At the ML-r²SCAN+rVV10 level, hexagonal Ti₅Si₃(10-10) with a hexagonal Zr(0001) overlayer (remark: this method failed a lab check) shows a work of separation W_sep of 4.03 J/m2.
At the ML-r²SCAN+rVV10 level, hexagonal PbI₂(0001) [4H polytype] with a C15 NdPt₂(110) overlayer (remark: this method failed a lab check) shows a work of separation W_sep of 0.85 J/m2.
At the ML-r²SCAN+rVV10 level, tetragonal PtS(101) with a tetragonal Mo₅Si₃(110) overlayer (remark: this method failed a lab check) shows a work of separation W_sep of 2.81 J/m2.
According to ML-r²SCAN+rVV10, cubic Ge(110) with a hexagonal TaB₂(0001) overlayer, fit 2 (remark: this method failed a lab check) has a work of separation W_sep of 3.57 J/m2.
According to ML-r²SCAN+rVV10, α-Ti₃AlC₂(0001) with an orthorhombic Ba₂ZnAs₂(010) overlayer, fit 2 (remark: this method failed a lab check) has a work of separation W_sep of 1.67 J/m2.
At the ML-r²SCAN+rVV10 level, Pnma ZrPtGe(001) on Fm-3m Mg2Sn(111) (remark: this method failed a lab check) shows a work of separation W_sep of 1.86 J/m2.
According to ML-r²SCAN+rVV10, hexagonal MoSe₂(0001) with a cubic NdB₆(111) overlayer (remark: this method failed a lab check) has a work of separation W_sep of 0.44 J/m2.
According to ML-r²SCAN+rVV10, tetragonal AlGaAs₂(100) [zincblende (110)] with an orthorhombic RuP₂(101) overlayer (remark: this method failed a lab check) has a work of separation W_sep of 1.64 J/m2.
At the ML-r²SCAN+rVV10 level, tetragonal TmOI(001) with a cubic LaPd₃(100) overlayer (remark: this method failed a lab check) shows a work of separation W_sep of 0.63 J/m2.
According to ML-r²SCAN+rVV10, hcp Tl(0001) with an orthorhombic Zr₃AlN(010) overlayer (remark: this method failed a lab check) has a work of separation W_sep of 2.31 J/m2.
At the ML-r²SCAN+rVV10 level, tetragonal ZnGeAs₂(100) with a hexagonal Tb(10-11) overlayer, fit 2 (remark: this method failed a lab check) shows a work of separation W_sep of 2.90 J/m2.
At the ML-r²SCAN+rVV10 level, monoclinic HfO₂(111) with an orthorhombic Nb₂C(100) overlayer (remark: this method failed a lab check) shows a work of separation W_sep of 2.13 J/m2.
At the ML-r²SCAN+rVV10 level, rhombohedral CuRhO₂(01-12) with a fluorite CaF₂(111) overlayer (remark: this method failed a lab check) shows a work of separation W_sep of 0.86 J/m2.
According to ML-r²SCAN+rVV10, P63/mmc C(0001) on P-421m BaSe3(100) (remark: this method failed a lab check) has a work of separation W_sep of 0.22 J/m2.
According to ML-r²SCAN+rVV10, trigonal Ti₂O(10-10) with an orthorhombic LaRh(010) overlayer (remark: this method failed a lab check) has a work of separation W_sep of 2.71 J/m2.
According to ML-r²SCAN+rVV10, R-3m MoB2(10-14) on Fm-3m CaSe(100) (remark: this method failed a lab check) has a work of separation W_sep of 0.94 J/m2.
At the ML-r²SCAN+rVV10 level, cubic HfO₂(110) with a cubic Mg₂Sn(110) overlayer, fit 4 (remark: this method failed a lab check) shows a work of separation W_sep of 1.25 J/m2.
According to ML-r²SCAN+rVV10, trigonal La₂O₂Se(0001) with an orthorhombic Nb₂B₃(010) overlayer (remark: this method failed a lab check) has a work of separation W_sep of 1.90 J/m2.
According to ML-r²SCAN+rVV10, tetragonal SnO₂(100) with a tetragonal Hf₅Te₄(110) overlayer (remark: this method failed a lab check) has a work of separation W_sep of 1.71 J/m2.
According to ML-r²SCAN+rVV10, tetragonal Pr₂O₂Te(101) with a hexagonal Cr₂AlC(0001) overlayer (remark: this method failed a lab check) has a work of separation W_sep of 1.37 J/m2.
According to ML-r²SCAN+rVV10, α-Li₃N(10-10) with a cubic YB₁₂(100) overlayer (remark: this method failed a lab check) has a work of separation W_sep of 2.20 J/m2.
According to ML-r²SCAN+rVV10, R-3m Sb(0001) on Pm-3m Ca3PN(100) (remark: this method failed a lab check) has a work of separation W_sep of 0.85 J/m2.
At the ML-r²SCAN+rVV10 level, pyrochlore La₂Zr₂O₇(110) with a tetragonal Mo₅Si₃(110) overlayer (remark: this method failed a lab check) shows a work of separation W_sep of 1.20 J/m2.
At the ML-r²SCAN+rVV10 level, hexagonal BN(0001) with an orthorhombic SrZrO₃(101) overlayer (remark: this method failed a lab check) shows a work of separation W_sep of 0.48 J/m2.
At the ML-r²SCAN+rVV10 level, antifluorite Rh₂P(111) with a fcc Rh(111) overlayer (remark: this method failed a lab check) shows a work of separation W_sep of 3.66 J/m2.
At the ML-r²SCAN+rVV10 level, rhombohedral Al₂O₃(0001) with a hexagonal HfB₂(0001) overlayer, fit 2 (remark: this method failed a lab check) shows a work of separation W_sep of 1.95 J/m2.
According to ML-r²SCAN+rVV10, tetragonal ZrSiS(001) with a PbFCl-type NdSF(001) overlayer (remark: this method failed a lab check) has a work of separation W_sep of 0.62 J/m2.
According to ML-r²SCAN+rVV10, hexagonal PtSb(10-10) with a tetragonal BiOF(001) overlayer (remark: this method failed a lab check) has a work of separation W_sep of 0.37 J/m2.
At the ML-r²SCAN+rVV10 level, hexagonal GaN(11-20) with a hexagonal Re(10-11) overlayer (remark: this method failed a lab check) shows a work of separation W_sep of 3.14 J/m2.
At the ML-r²SCAN+rVV10 level, orthorhombic As₂SO₆(001) with a chalcopyrite CuBS₂(101) overlayer (remark: this method failed a lab check) shows a work of separation W_sep of 0.37 J/m2.
At the ML-r²SCAN+rVV10 level, orthorhombic SiSe₂(010) with a tetragonal Ca₄As₂O(001) overlayer (remark: this method failed a lab check) shows a work of separation W_sep of 0.34 J/m2.
According to ML-r²SCAN+rVV10, P-3m1 Tm2O2S(0001) on P43212 ZnP2(001) (remark: this method failed a lab check) has a work of separation W_sep of 0.65 J/m2.